Li₃InBr₆ (P1); ML-r²SCAN shifted to the HSE06 gap with spin–orbit coupling; long-wavelength limit of the optical refractive index n∞: 1.88
Sr₂YScMo₄O₁₇ (C2/m); ML-r²SCAN shifted to the HSE06 gap; long-wavelength limit of the optical refractive index n∞: 1.97
C₁₂H₁₀Zn₂P₁₆ (P-1); ML-r²SCAN+rVV10 shifted to the HSE06 gap; long-wavelength limit of the optical refractive index n∞: 2.42
BaF4 (C2/c); ML-r²SCAN shifted to the HSE06 gap; long-wavelength limit of the optical refractive index n∞: 1.96
Ac₂Li₂O₃Se₂ (I4/mmm); ML-r²SCAN shifted to the HSE06 gap; long-wavelength limit of the optical refractive index n∞: 2.25
KPdB₃O₆ (C2/c); ML-r²SCAN shifted to the HSE06 gap; long-wavelength limit of the optical refractive index n∞: 1.67
Ba3Al6Ge3Sb10 (P-6m2); ML-r²SCAN shifted to the HSE06 gap with spin–orbit coupling; long-wavelength limit of the optical refractive index n∞: 3.58
Gd4O4IBr3 (P4mm); ML-r²SCAN shifted to the HSE06 gap with spin–orbit coupling; long-wavelength limit of the optical refractive index n∞: 2.06
TiIn₂₃Al₈P₃₂ (P-42m); ML-r²SCAN+rVV10 shifted to the HSE06 gap; long-wavelength limit of the optical refractive index n∞: 2.89
SrNiO₂ (P3₁21); ML-r²SCAN shifted to the HSE06 gap; long-wavelength limit of the optical refractive index n∞: 1.98
Rb2TeBr3Cl3 (C222); ML-r²SCAN+rVV10 shifted to the HSE06 gap; long-wavelength limit of the optical refractive index n∞: 2.06
Cd₁₀H₉BrO₃ (P2₁); ML-r²SCAN+rVV10 shifted to the HSE06 gap; long-wavelength limit of the optical refractive index n∞: 2.54
AcNpTl₂Bi₂Te₆ (C2/m); ML-r²SCAN+rVV10 shifted to the HSE06 gap; long-wavelength limit of the optical refractive index n∞: 3.55
C8H8N4O2S (C2); ML-r²SCAN shifted to the HSE06 gap; long-wavelength limit of the optical refractive index n∞: 1.79
ordered Ge₀.₅Si₀.₅Se₂ (Pc); ML-r²SCAN+rVV10 shifted to the HSE06 gap; long-wavelength limit of the optical refractive index n∞: 2.53
Sr₂ScO₃Br (P4/nmm); ML-r²SCAN+rVV10 shifted to the HSE06 gap; long-wavelength limit of the optical refractive index n∞: 1.90
AcCoNO6 (P312); ML-r²SCAN+U shifted to the HSE06 gap; long-wavelength limit of the optical refractive index n∞: 2.22
RbLiUCl5 (C2/c); ML-r²SCAN+rVV10 shifted to the HSE06 gap; long-wavelength limit of the optical refractive index n∞: 1.68
TmScS₃ (Pnma); ML-r²SCAN shifted to the HSE06 gap; long-wavelength limit of the optical refractive index n∞: 2.60
K₃Ge₂Cl₉ (P3m1); ML-r²SCAN+rVV10 shifted to the HSE06 gap; long-wavelength limit of the optical refractive index n∞: 1.84
K₂CaSn₂S₄ (C2/m); ML-r²SCAN+rVV10 shifted to the HSE06 gap; long-wavelength limit of the optical refractive index n∞: 2.51
Y₃SeBr₇ (P3m1); ML-r²SCAN+rVV10 shifted to the HSE06 gap; long-wavelength limit of the optical refractive index n∞: 1.98
BaLaNaS₃ (C2/m); ML-r²SCAN+rVV10 shifted to the HSE06 gap; long-wavelength limit of the optical refractive index n∞: 2.20
SrOs2Se6 (P63/mcm); ML-r²SCAN shifted to the HSE06 gap; long-wavelength limit of the optical refractive index n∞: 3.38